A fitted model's guesses for real and hypothetical materials (not first-principles results):

| Crystal | Symmetry | Functional | Remark | Result |
|---|---|---|---|---|
| amorphous titanium zirconium silicon oxide (Zr/(Ti+Zr+Si) = 0.25, Si/(Ti+Zr+Si) = 0.22) | - | ML-r2SCAN+rVV10 | a learned potential made the glass | formation energy E$_{f}$ -3.3 eV per atom |
| AlTa$_{3}$N$_{6}$ | P2$_{1}$/c, #14 | ML-DFT-r2SCAN | - | static dielectric constant 85 |
| amorphous AlNaSiO$_{x}$ (Al:Na:Si = 52:25:23) | - | ML-DFT-r2SCAN | a learned potential made the glass | ε$_{s}$ 6.7 |
| amorphous Ge–As–Sb–Se (37 at.% Ge, 38 at.% As, 3 at.% Sb and 22 at.% Se) | - | ML-r2SCAN with HSE06's shift | a learned potential made the glass; this method failed a lab check | estimated Tauc gap energy E$_{T}$ 0.6 eV |
| SnTi$_{2}$O$_{6}$ | P1, #1 | ML-r2SCANh | without LO-TO splitting | maximum zone-center phonon frequency (no LO-TO splitting) 820 1/cm |
| (210)-oriented HfTcSi surface | Pnma, #62 | ML-DFT-r2SCAN | - | adsorption energy E$_{ads}$ of N at the r2SCAN level -1.7 eV |
| amorphous SrAlTiHfO$_{x}$ (Sr:Al:Ti:Hf = 38:37:14:11) | - | ML-DFT-r2SCAN | a learned potential made the glass | ε$_{s}$ 12 |
| Pca21 ZrO2(100) on P-6m2 GaSe(0001) | - | ML-r2SCAN+rVV10 with HSE06 band edges | - | VBO (ZrO$_{2}$ relative to GaSe) -2.7 eV |
| bilayer V2O5 | - | ML-r2SCAN+rVV10 | this method failed a lab check | work of separation 0.43 J m⁻² |
| AlGaN$_{2}$(0001) contacted by PtBi | - | ML-DFT-r2SCAN | - | interface energy E$_{int}$ 1.5 J m⁻² |
| (100)-oriented LaYSc$_{2}$ surface | Cmmm, #65 | ML-DFT-PBEsol | - | work function Φ 3.0 eV |
| Bi$_{2}$Se$_{3}$ monolayer contacted by ZrSiS | - | ML-r2SCAN+rVV10 | - | work per unit area to rigidly separate the interface 0.3 J m⁻² |
| amorphous In–Ge–S (33 at.% In, 30 at.% Ge and 37 at.% S) | - | ML-r2SCAN with HSE06's shift | a learned potential made the glass; this method failed a lab check | estimated Tauc gap energy E$_{T}$ 0.5 eV |
| Nb$_{4}$MoO$_{13}$ | P$\bar{3}$1c, #163 | ML-r2SCAN+U | - | hole effective mass m$_{h}$* 5 m₀ |
| AuIn$_{15}$Bi$_{8}$P$_{8}$ | C2, #5 | ML-r2SCAN+rVV10 | - | modulus of elasticity in shear 19 GPa |
| trigonal V$_{6}$C$_{5}$(0001)/cubic SrS(100) | - | ML-r2SCAN+rVV10 with HSE06 band edges | this method failed a lab check | Schottky barrier to the conduction band 0.6 eV |